Estimates, from a fitted model

Table. ML-estimated energy gap [eV].
Ba2 O1 Pr2 Ru1 S6, 1.31
Ag3 As2 Cs3, 1.58
Mg0.97Sc0.03O, 7.05
SrHgGe$_{0.85}$Sn$_{0.15}$Se$_4$, 2.24
Rb0.6K0.4DyC2O6, 5.84
Se4 Si1 Zn2, 2.96
Fe1 O3 Te1, 2.85
Sr2VAs3, 0.55
NdYSSeO, 2.58
Si$_{1.03}$Ag$_{0.5}$Zn$_{0.98}$Cu$_{1.43}$Se$_4$ (Pmn2$_1$, #31), 2.15
Ag1 Dy1 S2, 2.45
Na2SrSiS4, 4.33
Bi2 Br9 K3, 2.63
B1 Cs1 O12 Pt5, 1.62
Na2 S6 Si2 Zn1, 3.72
Ho4 O4 Te3 (Amm2, #38), 1.35